(100)-oriented BaPtBi surface (space group P2_13) by ML-r2SCAN meta-GGA -> surface energy γ 0.5 J/m²
K3AuCl (space group Cmcm) by ML-r2SCAN+rVV10 -> plasma frequency 2.1 eV
nowackiite (Cu6Zn3As4S12), F incorporated on the S sublattice (FS) by ML-r2SCAN with HSE06 band edges (remark: further charges may be stable) -> charge-state transition level (0/1-) referenced to the VBM 0.7 eV
β-In0.25Ga1.75O3/β-Al1.5Ga0.5O3 (substrate: β-Al0.75In0.25GaO3(001)) by an ML model of a dielectric-dependent hybrid + spin-orbit coupling (remark: this method failed a lab check) -> band offset VBM(β-In0.25Ga1.75O3) − VBM(β-Al1.5Ga0.5O3) 0.3 eV
BiMgBeO2(PO4) (space group P2_1/c) by ML-HSE06 hybrid DFT -> predicted E_gap 5.2 eV
Ca5In2Sb6 (space group Pbam) by ML-r2SCAN+rVV10 -> direction-averaged phonon thermal conductivity of the isotopically pure crystal at 300 K from the Boltzmann transport equation with r2SCAN 1.4 W m⁻¹ K⁻¹
Y4SbAs2Se (space group P2/m) by ML-r2SCAN+rVV10 -> shear modulus μ 53 GPa
FeF3 (space group Im-3) by ML-r2SCAN meta-GGA -> clamped-ion permittivity ε_∞ computed with the r2SCAN functional 2.8
amorphous Ge66Ta34 oxide by ML-r2SCAN with HSE06's shift (remark: a learned potential made the glass; this method failed a lab check) -> predicted Tauc gap energy E_T 5.0 eV
CrCoO3 (space group R3c), (11-20) surface by ML-r2SCAN meta-GGA -> H adsorption energy (r2SCAN) -1.2 eV
silicon(110) with a Pt3In overlayer by ML-r2SCAN with HSE06 band edges (remark: this method failed a lab check) -> Schottky barrier to the conduction band 0.7 eV
In82Ge13Yb5 glass by ML-r2SCAN+rVV10 (remark: a learned potential made the glass) -> density ρ 6.6 g/cm3
YPSe3 (space group Cm), temperature: 300 by ML-r2SCAN+rVV10 -> direction-averaged phonon thermal conductivity of the isotopically pure crystal at 300 K from the Boltzmann transport equation with r2SCAN 2.3 W m⁻¹ K⁻¹
(0001)-oriented Sr2BeSi surface (space group R3m) by ML-r2SCAN meta-GGA -> r²SCAN adsorption energy of NH3 -0.9 eV
(01-12)-oriented LaBi6S8 surface (space group R-3) by ML-r2SCAN meta-GGA -> vacuum work function 4.1 eV
Mg8Hg4Se4S7O (space group P-1) by ML-G0W0 with spin-orbit coupling -> predicted E_gap 2.5 eV
Se52W24S24 glass by ML-r2SCAN+rVV10 (remark: a learned potential made the glass) -> E-modulus 30 GPa
I4/mmm tungsten disilicide (001) on Imm2 Cu2SnTe3(010) by ML-r2SCAN+rVV10 (remark: this method failed a lab check) -> work of interfacial separation 1.3 J/m²
CeSbSn (space group C2/m) by ML-r2SCAN meta-GGA -> predicted E_gap 0.0 eV
ZrVB4 (space group P6/mmm), (10-11) surface by ML-r2SCAN meta-GGA -> surface energy γ 2.8 J/m²
Sr3Ta3BiO12 (space group P2_1/m) by ML-r2SCAN meta-GGA -> effective mass of a hole (m*_h) 2.3 mₑ
La on ZnO(10-10) by ML-r2SCAN meta-GGA -> interface energy per unit area -6.8 J/m²
Ca3Li2Pd2As4 (space group P1) by ML-r2SCAN meta-GGA -> predicted E_gap 0.0 eV
KVO(CrO4)2 (space group P2_12_12_1), Mo incorporated on the vanadium sublattice (Mo_V) by ML-r2SCAN with HSE06 band edges (remark: further charges may be stable) -> charge-state transition level (1+/0) referenced to the VBM 2.5 eV
Tl(0001) on BeO(11−20) (wurtzite structure) by ML-r2SCAN+rVV10 with HSE06 band edges -> Schottky barrier to the conduction band 4.4 eV
crystalline Au3Bi/amorphous zirconia, with 2 interfacial O atoms per nm² by ML-r2SCAN meta-GGA (remark: a learned potential made the glass; this method failed a lab check) -> EWF 5.2 eV
Si0.95Al0.05O1.16N0.54 glass by ML-r2SCAN+rVV10 (remark: a learned potential made the glass) -> E-modulus 124 GPa
ZnSn(SO4)3 (space group R3c) by ML-r2SCAN meta-GGA -> effective mass of a hole (m*_h) 9 mₑ
K2UMoO6 (space group I4/mmm) by ML-r2SCAN, quasi-harmonic to first order -> mean linear thermal expansion coefficient at 300 K from r2SCAN 8 10⁻⁶/K
Ba4NaAuO6 (space group Pc) by ML-r2SCAN meta-GGA -> static relative permittivity 17
CaLaFeVO6 (space group Pc), Ca self-interstitial (Ca_i), optimal growth conditions for forming the defect by ML-r2SCAN with HSE06 band edges (remark: further charges may be stable) -> defect formation energy at mid-gap 4.3 eV
BaAgS3 (space group Im-3m) by ML-r2SCAN+rVV10 -> plasma frequency 3.7 eV